Note: every value here is a machine-learned estimate of the named method's result; none was calculated or measured. Some random noise has been added.

Next is Ni (001) in contact with baddeleyite-structured HfO2 (-111) across an interface containing O at an areal density of 5.7 nm^-2 (remark: not checked against measurements), where estimated r2SCAN puts the relaxed adhesion energy (work per area to split the interface, minimized over which surface keeps the impurity) at about 0.85 J m⁻².
Next is the S interstitial at the Si (100) face beneath a layer of NbCo2Ga (remark: an idealized interface), where estimated r2SCAN puts the segregation energy per atom (most stable interface position minus a position inside the semiconductor) at -1.7 eV.
Estimated pairing energy (neutral pair from neutral constituents, energy cost of separating the pair) for the Ru_W-Ru_i associate in tungstenite (WS2) (P6_3/mmc, No. 194) (estimated HSE06): 1.0 eV.
What does estimated r²SCAN+rVV10 give for the interfacial work of separation of a film of Ag (111) on LaOBr (001) with 2.9e14 atoms/cm² of H at the interface (remark: this method failed a lab check: a work of adhesion's change between two substrates)? 0.54 J m⁻².
Estimated HSE06 predicts the binding energy (positive if they attract) (between neutral defects) for Sb on O's site next to interstitial Fe in alpha-SnO (P4/nmm) to be about 0.6 eV.
For the Sn_Te substitutional defect adjacent to P substituting for Mo in single-layer MoTe2, the pairing energy (isolated neutral defects minus neutral pair, positive if bound) expected from estimated HSE06 is about 1.68 eV.
